Estimated by a model fitted to DFT

I4/m Ti5Se4(110) on P63/mmc Sr(10-10) | ML-r2SCAN+rVV10 | ideal work of separation (W_sep): 1.2 J m-2
cubic YMg (100)/hexagonal PtSn (10-10) | ML-r2SCAN+rVV10 | ideal work of separation (W_sep): 2.5 J m-2
Bi(0001) on VN(110) (rock salt structure) | ML-r2SCAN+rVV10 (remark: this method has passed no lab check, and failed one on pairs that react) | separation work: 1.3 J m-2
interface between Zr (0001) and Si2N2O (010) (sinoite structure) | ML-r2SCAN+rVV10 (remark: this method failed its lab check) | separation work: 3.1 J m-2
cubic YIr2 (100)/cubic HfB12 (110) | ML-r2SCAN+rVV10 | ideal work of separation (W_sep): 4.1 J m-2
Fd-3m TiW(100) [bcc (100)] on Fm-3m NaF(100) | ML-r2SCAN+rVV10 (remark: this method failed a lab check: work of separation) | ideal work of separation (W_sep): 1.3 J m-2
rhombohedral LiPb (10-11)/hexagonal Tc (10-11) | ML-r2SCAN+rVV10 | ideal work of separation (W_sep): 2.5 J m-2
FeB-type ZrGe (001)/monoclinic Ni3Sn4 (100) | ML-r2SCAN+rVV10 | ideal work of separation (W_sep): 2.7 J m-2
rhombohedral Ni3S2 (10-11)/hexagonal AuSn (10-10) | ML-r2SCAN+rVV10 | ideal work of separation (W_sep): 1 J m-2
cubic TiRu (110)/orthorhombic Ag2O3 (010) | ML-r2SCAN+rVV10 (remark: this method failed a lab check: work of separation) | ideal work of separation (W_sep): 9.1 J m-2
cubic Laves phase NdMg2 (110)/cubic NiMnSb (110) | ML-r2SCAN+rVV10 | ideal work of separation (W_sep): 2.3 J m-2
hexagonal AlB2 (10-12)/TiSi2 (001) [Cmcm] | ML-r2SCAN+rVV10 | ideal work of separation (W_sep): 2.2 J m-2
Pm-3m NdZn(110) on Pmc21 AlGaN2(010) [wurtzite (10-10)] | ML-r2SCAN+rVV10 (remark: this method failed a lab check: work of separation) | ideal work of separation (W_sep): 2.3 J m-2
Fm-3m MgO(100) on I-42d AgAlS2(101) | ML-r2SCAN+rVV10 | ideal work of separation (W_sep): 0.9 J m-2
bct Pa (101)/orthorhombic perovskite BaTiO3 (100) | ML-r2SCAN+rVV10 (remark: this method failed a lab check: work of separation) | ideal work of separation (W_sep): 2.9 J m-2
cubic Ba3SnO (110)/orthorhombic perovskite SrRuO3 (010) | ML-r2SCAN+rVV10 | ideal work of separation (W_sep): 1.8 J m-2